Estimated by a model fitted to DFT

According to ML-estimated r²SCAN, Cl migration by the vacancy mechanism in SiC (F-43m) (3C, on C's site, paired with a vacancy of C, charge +1) has a migration barrier of 4.37 eV.